A fitted model's guesses for known or invented materials (not simulated directly)

compound	method	remark	formation energy [eV/atom]
glassy Si0.77Al0.23O0.828N0.705	ML-r2SCAN+rVV10	a learned potential made the glass	-2.0
amorphous Al71Nb18Ta11 oxide	ML-r2SCAN+rVV10	a learned potential made the glass	-3.1
glassy 65.1ZnO–18.6SnO2–8.7Ga2O3–7.6In2O3 (mol%)	ML-r2SCAN+rVV10	a learned potential made the glass	-1.7
glassy 36.4Al2O3–48.5SiO2–15.2B2O3 (mol%)	ML-r2SCAN+rVV10	a learned potential made the glass	-3.0